Surrogate-model predictions

{"formula": "P63/mmc Ta4AlC3(0001) on F-43m GaAs(111)B", "xc": "surrogate r2SCAN+rVV10", "remark": "this method failed a lab check: work of separation", "work of interfacial separation [J/m²]": 3.37}